ZrV4B2Mo2Ru2 in P3 by ML-r2SCAN meta-GGA → hydrostatic bulk modulus 245 GPa
monoclinic CuAlInO3 in Cm by ML-r2SCAN+rVV10 → hydrostatic bulk modulus 126 GPa
LuCo2 in P63/mmc by ML-r2SCAN meta-GGA → hydrostatic bulk modulus 127 GPa
monoclinic W2ZrNbN4 in Cm by ML-r2SCAN meta-GGA → hydrostatic bulk modulus 314 GPa
tetragonal La5Ir2Ge in I4/mcm by ML-r2SCAN meta-GGA → hydrostatic bulk modulus 57 GPa
Y2SrMg3 in P4/mmm by ML-r2SCAN meta-GGA → hydrostatic bulk modulus 33 GPa
trigonal Pr6Ge2I9Br4N3 in P-3m1 by ML-r2SCAN meta-GGA → hydrostatic bulk modulus 20 GPa
tetragonal ZnSc2InN in P4/mmm by ML-r2SCAN meta-GGA → hydrostatic bulk modulus 111 GPa
RbIr5Se8 in C2/m by ML-r2SCAN meta-GGA → hydrostatic bulk modulus 70 GPa
tetragonal Hf2Mn6NiPt28Au3 in I-4m2 by ML-r2SCAN meta-GGA → hydrostatic bulk modulus 224 GPa
Y3MoIr2 in P4/mmm by ML-r2SCAN meta-GGA → hydrostatic bulk modulus 119 GPa
orthorhombic SiInS in Pnma by ML-r2SCAN+rVV10 → hydrostatic bulk modulus 36 GPa
monoclinic ZnIn2Te2S2 in C2 by ML-r2SCAN+rVV10 → hydrostatic bulk modulus 36 GPa
Ca4BeCrGaC2 in P-3m1 by ML-r2SCAN meta-GGA → hydrostatic bulk modulus 42 GPa
tetragonal Ba2AlMoO6 in I4/mmm by ML-r2SCAN+U → hydrostatic bulk modulus 169 GPa
triclinic W2In3Mn in P1 by ML-r2SCAN meta-GGA → hydrostatic bulk modulus 98 GPa